# Machine-learning estimates for possibly hypothetical materials (not first-principles results)

BaRhSb in P-4m2 by ML-DFT (r2SCAN) => worst-axis ρ0λ 56 ×10⁻¹⁶ Ω m²
MgZnO (Mg content 18.75%)/InAlN (In content 18.75%) interface, coherently strained to (0001)-oriented In0.1875Ga0.8125N by ML-HSE06 with spin–orbit coupling => predicted energy gap of Mg0.1875Zn0.8125O 2.96 eV